Within ML-r²SCAN, Ba4Y2Ta9Ga12Ag3 (space group I-4m2) is found to have a product of bulk resistivity and mean free path (ρ0λ) along the optimal axis of 22.6 ×10⁻¹⁶ Ω m².
Within ML-r²SCAN+rVV10, Ca3Zn2Sb2Li2 (space group C2/m) is found to have a product of bulk resistivity and mean free path (ρ0λ) along the optimal axis of 35.4 ×10⁻¹⁶ Ω m².